Q: What does ML-r2SCAN shifted to the HSE06 gap give for W2Pd3O8 (C2/m)?
A: The onset of direct absorption at 10 per μm is 2.13 eV.